Estimates, from a fitted model

# ML-estimated elastic constant C12 [GPa]; ML-estimated hardness [gigapascals]; ML-estimated Young modulus [GPa]
Mn2TeO4 is 53 4.08 76
TiCoIr is 190 8.4 266
EuBr3 is 13 0.89 28.8
KCsBr2 (Fm-3m) is 6.1 0.102 17.4
Cu13C2 is 120 5.2 137
cubic GdCr2Ga20 (Fd-3m) is 46 3.55 97
Rb3DySi2O7 is 43 4.91 90
Ho0.18Nd0.82 is 24 0.496 45.1
Dy0.6Ce0.4 is 22 0.50 42.9
Cr0.8Ta0.2 is 170 9.4 282
ScNi2B1.88La0.12C is 150 10.8 202
Ti0.4Nb0.6B1.97 is 90 24.9 568
Mo3Mg7 is 51 2.59 101
Ti0.83V0.17 is 90 2.45 106
CrIrRh is 170 3.33 413
Cs1.57Rb0.43 is 2.3 0.196 2.12
Cs2FeI5 is 8.0 0.68 13.2
As2SiPd3 is 110 4.32 85
PmBi (Fm-3m) is 16 2.09 79
In0.8Ga0.2N is 110 8.8 164
Li3Pb4F11 is 36 1.22 62
hexagonal ZrCoAu (P-62m) is 120 6.3 185
Tm2Al is 45 2.78 86
RbSrF3 is 21 0.87 55